{"formula": "1L-PdSe2/Ru(10-11)", "xc": "ML-r²SCAN+rVV10 with HSE06 band edges", "remark": "this method failed a lab check", "electron barrier [eV]": 1.14}
{"formula": "monolayer TiS3 on MoSi2(110)", "xc": "ML-r²SCAN+rVV10 with HSE06 band edges", "remark": "this method failed a lab check", "electron barrier [eV]": 0.16}